Au3Ca gate on amorphous SiO2
functional: ML-r²SCAN
remark: a learned potential made the glass; this method failed a lab check
effective metal work function: 3.40 eV